# Values estimated by a neural network (not calculations)

compound; symmetry; system; functional; remark; result
amorphous La2O3-SnO2-ZnO (35.1 mol% La2O3 and 14.9 mol% ZnO, balance SnO2); -; -; ML-r2SCAN+rVV10; a learned potential made the glass; Young's modulus of elasticity 92 GPa
Ag2CaSiTe4; I-4m2; Te on the Si site (Te(Si)); ML-HSE; further charges may be stable; ε(+1/0) − Ev 0.13 eV
ZrIr3 on ZnO(10-10); -; -; ML-r2SCAN with HSE06 band edges; this method failed a lab check; n-type Schottky barrier height -0.20 eV
Ni3Ag3Pt4Se14; P3m1; -; ML-r²SCAN; -; plasma frequency 1.85 eV
Sc5Ge2; C2/c; (11-3) surface; ML-r²SCAN; -; surface energy γ 1.38 J/m²
In7Sr3Ta2; R-3m; -; ML-r²SCAN; -; predicted VBM–CBM gap 0.00 eV
amorphous Ta2O5-WO3-ZrO2 (38.2 mol% WO3 and 9.2 mol% ZrO2, balance Ta2O5); -; -; ML-r²SCAN; a learned potential made the glass; static dielectric constant ε0 16.9
amorphous B31Co46Fe23; -; -; ML-r²SCAN; a learned potential made the glass; mass density ρm 7.73 g/cm3
Al3In4Ni8Sc3; C2/m; -; ML-r²SCAN; -; heat of formation -0.46 eV atom⁻¹
amorphous Ta2O5-TiO2-GeO2 (29.1 mol% GeO2 and 26.6 mol% Ta2O5, balance TiO2); -; -; ML-r2SCAN with HSE06's shift; "a learned potential made the glass; this method failed a lab check"; predicted Tauc gap 4.40 eV
Au2Ca2Sc; P4/mbm; -; ML-r²SCAN; -; bulk modulus B0 57 GPa
amorphous Mg0.6Ge0.35Al0.05OxNy (N/(N+O) = 0.07); -; -; ML-r²SCAN; a learned potential made the glass; predicted band gap including tail states 3.16 eV
Al2NZr2; P-3m1; (0001) slab; an ML model of the study of adsorption in HSE06+D4 (starting from r2SCAN's structures); -; ΔE_H* (HSE06+D4) -0.24 eV
AgIn5Se8; P-42m; -; ML-r2SCAN and r2SCAN+rVV10; -; static dielectric constant ε0 11.2
GeO4Ti; I41/amd; -; ML-r²SCAN; -; me* 2.76 mₑ
Si6TaTiY; Cmc21; (001) slab; ML-r²SCAN; -; surface energy γ 1.65 J/m²